# ML estimates for known or invented materials (not simulated directly)

Task: estimate the ML-DFT-r2SCAN result for InAlP2(110) covered by VNi3.
Answer: interface energy 0.60 J/m²